## amorphous 69.3BaO-26.1Al2O3-4.6B2O3 (mol%)
ML-r²SCAN+rVV10 results
remark: a learned potential made the glass
formation energy E_f: -3.1 eV per atom

## ML MoS2–a-Ge0.5Nb0.5O1.37N0.59 interface
ML-r²SCAN with hybrid band edges results
remark: a learned potential made the glass; this method failed a lab check
electron barrier height: 0.5 eV

## VSi2 on ZnSe(001)
ML-r²SCAN with HSE06 band edges results
remark: this method failed a lab check
Schottky barrier to the conduction band: 1.1 eV

## Cl1 H16 O2 P1 Zn16 (P-1)
ML-HSE06 results
estimated E_gap: 2.3 eV

## Bi2 Ca2 Se5 (P-3m1), La(Ca), at the allowed chemical potentials that minimize its formation energy
ML-r²SCAN+rVV10 with HSE06 band edges results
remark: further charges may be stable
formation energy with the Fermi level at midgap: 0.2 eV

## amorphous Ge37Si23Se35Te5
an ML model of a learned potential results
density ρ: 4.1 g/cm³

## SrBeF4 (I41/a), (001) surface
ML-r2SCAN results
VBM depth below vacuum: 9.0 eV

## ordered Hf2.5Zr2.5Sn2C4 (P21/m)
ML-r2SCAN results
ΔHf: -0.9 eV per atom

## MgCoPdO4 (Imma)
ML-r²SCAN+U results
bulk modulus B: 158 GPa

## O13 Se5 Y2 (P-1)
ML-r²SCAN, quasi-harmonic to first order results
mean linear thermal expansion coefficient at 300 K from r2SCAN: 11 10⁻⁶/K

## Cl1 Cu1 O2 Sr2 (R-3m), Mg(Cu)
ML-HSE06 results
remark: further charges may be stable
(0/−) thermodynamic transition level above the valence band edge: 3.7 eV

## dolomite-type SrMg(CO3)2, O(i)
ML-r²SCAN with HSE06 band edges results
remark: further charges may be stable
(+/0) thermodynamic transition level above the valence band edge: 0.8 eV

## In0.125Al0.375Ga0.5As/InAs heterostructure on a (001) InAs substrate
ML-HSE06+SOC results
remark: this method failed a lab check
CBO (InAs − In0.125Al0.375Ga0.5As): -0.5 eV

## amorphous 70.1SiO2-29.9Sc2O3 (mol%)
ML-r2SCAN results
remark: a learned potential made the glass
energy of formation: -3.2 eV per atom

## interface between VRh3 and 4H-SiC(0001)
ML-r2SCAN results
interface energy per unit area: 0.5 J m-2

## amorphous 55SnO2-29ZnO-16HfO2 (mol%)
ML-r²SCAN+rVV10 results
remark: a learned potential made the glass
Young modulus: 125 GPa